Estimates for ideal, clean interfaces

[ML-r²SCAN+rVV10] BN(100) [F-43m]/KLaO2(10-14) [R-3m]: work of separation W_sep = 3.34 J/m^2
[ML-r²SCAN+rVV10] Zr2Se(100) [Pnnm]/ScGe(010) [Cmcm]: work of separation W_sep = 1.81 J/m^2
[ML-r²SCAN+rVV10] Co2Al9(101) [P21/c]/Cs2PtCl6(111) [Fm-3m] (remark: this method failed a lab check: work of separation): work of separation W_sep = 0.84 J/m^2
[ML-r²SCAN+rVV10] P63/mmc NiSb(10-10) on P4/nmm PbClF(001) (remark: this method failed a lab check: work of separation): work of separation W_sep = 0.25 J/m^2
[ML-r²SCAN+rVV10] Na(110)/BaF2(110) (fluorite structure) stack (remark: this method failed a lab check: a work of adhesion's change between two substrates): work of separation W_sep = 0.37 J/m^2
[ML-r²SCAN+rVV10] LaCuOSe(102) [P4/nmm]/UO3(110) [Pm-3m]: work of separation W_sep = 0.92 J/m^2
[ML-r²SCAN+rVV10] YPt2(111) [Fd-3m]/ZrMo2(111) [Fd-3m]: work of separation W_sep = 4.96 J/m^2
[ML-r²SCAN+rVV10] P42/mnm MoO2(101) on R-3m HgIn(01-12): work of separation W_sep = 1.08 J/m^2